Neural-network predictions for known or invented materials (not first-principles results).

- cubic FeS2(100)/hexagonal InN(11-20) stack: ML-r2SCAN+rVV10 with HSE06 band edges valence offset (film less substrate) -0.1 eV
- I4/mmm Ba2ZnN2(110) on Pbcn BiVO4(010): ML-r2SCAN+rVV10 with HSE06 band edges valence offset (film less substrate) 2.6 eV
- tetragonal BaSrTi2O6(100) [perovskite (110)]/trigonal CaMg2As2(0001) stack: ML-r2SCAN+rVV10 with HSE06 band edges valence offset (film less substrate) -3.2 eV
- λ-NdBO3(011)/cubic CeO2(110) stack: ML-r2SCAN+rVV10 with HSE06 band edges (remark: 4f levels left out) valence offset (film less substrate) -0.1 eV
- monoclinic XeF3(11-1)/orthorhombic FeSe2(101) stack: ML-r2SCAN+rVV10 with HSE06 band edges valence offset (film less substrate) -2.1 eV
- P4/nmm BaZrN2(001) on I-42d CuGaSe2(110): ML-r2SCAN+rVV10 with HSE06 band edges valence offset (film less substrate) 0.7 eV
- Fm-3m BaF2(111) on Fm-3m Xe(111): ML-r2SCAN+rVV10 with HSE06 band edges valence offset (film less substrate) -0.9 eV
- cubic Na2Se(111)/orthorhombic TlAgTe(001) stack: ML-r2SCAN+rVV10 with HSE06 band edges valence offset (film less substrate) -1.3 eV
- orthorhombic AlGaN2(100) [wurtzite (11-20)]/cubic perovskite SrMnO3(100) stack: ML-r2SCAN+rVV10 with HSE06 band edges valence offset (film less substrate) 0.4 eV
- cubic RuSi(110)/cubic CdTe(110) stack: ML-r2SCAN+rVV10 with HSE06 band edges valence offset (film less substrate) 1.0 eV
- rhombohedral GeTe(11-20)/Sr3As2S8(0001) (R-3m) stack: ML-r2SCAN+rVV10 with HSE06 band edges valence offset (film less substrate) 1.1 eV
- tetragonal WO3(001)/TiO2(101) (I4_1/amd) stack: ML-r2SCAN+rVV10 with HSE06 band edges valence offset (film less substrate) -0.5 eV
- tetragonal LaCuOSe(102)/tetragonal GeO2(100) stack: ML-r2SCAN+rVV10 with HSE06 band edges valence offset (film less substrate) 3.6 eV
- cubic BeSe(111)A/orthorhombic MgB7(010) stack: ML-r2SCAN+rVV10 with HSE06 band edges valence offset (film less substrate) -0.9 eV
- orthorhombic SiS2(010)/monoclinic BiO2(100) stack: ML-r2SCAN+rVV10 with HSE06 band edges valence offset (film less substrate) -0.6 eV
- orthorhombic LaYO3(100)/tetragonal Bi2O2Se(103) stack, fit 2: ML-r2SCAN+rVV10 with HSE06 band edges valence offset (film less substrate) -1.6 eV
- cubic NaCl(100)/orthorhombic Y3TaO7(110) stack: ML-r2SCAN+rVV10 with HSE06 band edges valence offset (film less substrate) -1.0 eV
- R-3m KTbS2(0001) on Pnma SrY2O4(100): ML-r2SCAN+rVV10 with HSE06 band edges (remark: 4f levels left out) valence offset (film less substrate) 1.0 eV
- chalcopyrite AgInTe2(001)/trigonal Mg3Sb2(10-11) stack: ML-r2SCAN+rVV10 with HSE06 band edges valence offset (film less substrate) -0.5 eV
- tetragonal SnO2(100)/orthorhombic PdF4(110) stack: ML-r2SCAN+rVV10 with HSE06 band edges valence offset (film less substrate) 0.1 eV
- orthorhombic SrSnO3(001)/cubic CaF2(110) stack: ML-r2SCAN+rVV10 with HSE06 band edges valence offset (film less substrate) 2.7 eV
- orthorhombic LaOS(201)/cubic BaSnO3(100) stack, fit 2: ML-r2SCAN+rVV10 with HSE06 band edges valence offset (film less substrate) 2.6 eV
- tetragonal InGaP2(100) [zincblende (110)]/cubic GaSb(110) stack: ML-r2SCAN+rVV10 with HSE06 band edges valence offset (film less substrate) -0.8 eV
- cubic GaSb(100)/monoclinic In6S7(001) stack: ML-r2SCAN+rVV10 with HSE06 band edges valence offset (film less substrate) 0.6 eV
- tetragonal Ba2SnO4(001)/monoclinic Rb2PaF7(20-1) stack: ML-r2SCAN+rVV10 with HSE06 band edges valence offset (film less substrate) 4.2 eV
- orthorhombic Sr2SnS4(010)/hexagonal WSe2(0001) stack: ML-r2SCAN+rVV10 with HSE06 band edges valence offset (film less substrate) -0.2 eV
- cubic InAs(110)/cubic CdTe(111)B stack: ML-r2SCAN+rVV10 with HSE06 band edges valence offset (film less substrate) 0.3 eV
- orthorhombic Ba2ZnSb2(110)/monoclinic CuNbO3(110) stack: ML-r2SCAN+rVV10 with HSE06 band edges valence offset (film less substrate) 1.9 eV
- Fm-3m LiCl(100) on P21/m ZrSe3(001): ML-r2SCAN+rVV10 with HSE06 band edges valence offset (film less substrate) -2.1 eV
- cubic MgTe2(100)/cubic PbS(100) stack: ML-r2SCAN+rVV10 with HSE06 band edges valence offset (film less substrate) -0.8 eV
- monoclinic ZrSe3(001)/β-BeO2H2(001) stack: ML-r2SCAN+rVV10 with HSE06 band edges valence offset (film less substrate) 2.8 eV
- cubic RbF(100)/orthorhombic CdP2(010) stack, fit 2: ML-r2SCAN+rVV10 with HSE06 band edges valence offset (film less substrate) -4.2 eV